Output of a DFT surrogate (not calculations)

We ran ML-r²SCAN on a ScCd/a-ZrO<sub>2</sub> gate stack (remark: a learned potential made the glass) and found that its rigid work of separation is 3.45 J/m2. We ran ML-r²SCAN on a HfOs/a-HfSiO<sub>4</sub> gate stack (remark: a learned potential made the glass) and found that its rigid work of separation is 2.66 J/m2. When a crystalline Pb<sub>3</sub>Nb/a-ZrO<sub>2</sub> gate stack is calculated with ML-r²SCAN (remark: a learned potential made the glass), the rigid work of separation is 0.74 J/m2. When crystalline Zr3TiN4 on amorphous HfO2 is calculated with ML-r²SCAN (remark: a learned potential made the glass), the rigid work of separation is 2.15 J/m2. We ran ML-r²SCAN on a Mo<sub>3</sub>Ni/a-Al<sub>2</sub>O<sub>3</sub> gate stack (remark: a learned potential made the glass) and found that its rigid work of separation is 2.10 J/m2. We ran ML-r²SCAN on Nb3Ni on amorphous HfO2 with 2 O/nm² between them (remark: a learned potential made the glass) and found that its rigid work of separation is 3.22 J/m2. When FeRu on amorphous SiO2 is calculated with ML-r²SCAN (remark: a learned potential made the glass), the rigid work of separation is 0.94 J/m2. When a Sn<sub>3</sub>Co/a-Al<sub>2</sub>O<sub>3</sub> gate stack is calculated with ML-r²SCAN (remark: a learned potential made the glass), the rigid work of separation is 0.34 J/m2. We ran ML-r²SCAN on an AlSn/a-HfO<sub>2</sub> gate stack (remark: a learned potential made the glass) and found that its rigid work of separation is 1.55 J/m2. We ran ML-r²SCAN on a crystalline V<sub>3</sub>Pt/a-ZrO<sub>2</sub> gate stack (remark: a learned potential made the glass) and found that its rigid work of separation is 3.78 J/m2. When WPt on amorphous HfO2 is calculated with ML-r²SCAN (remark: a learned potential made the glass), the rigid work of separation is 2.35 J/m2. When an Al<sub>3</sub>Pt/a-HfO<sub>2</sub> gate stack, with 4.5 interfacial O atoms per nm² is calculated with ML-r²SCAN (remark: a learned potential made the glass), the rigid work of separation is 3.25 J/m2. We ran ML-r²SCAN on a crystalline Os<sub>3</sub>NbN<sub>4</sub>/a-Al<sub>2</sub>O<sub>3</sub> gate stack (remark: a learned potential made the glass) and found that its rigid work of separation is 1.25 J/m2. We ran ML-r²SCAN on a Ti<sub>3</sub>Mo/a-Al<sub>2</sub>O<sub>3</sub> gate stack (remark: a learned potential made the glass) and found that its rigid work of separation is 3.70 J/m2. We ran ML-r²SCAN on a Zr<sub>3</sub>In/a-HfO<sub>2</sub> gate stack, with 4.5 interfacial O atoms per nm² (remark: a learned potential made the glass) and found that its rigid work of separation is 3.50 J/m2. When a MgNb/a-HfO<sub>2</sub> gate stack, with 4.5 interfacial O atoms per nm² is calculated with ML-r²SCAN (remark: a learned potential made the glass), the rigid work of separation is 3.09 J/m2.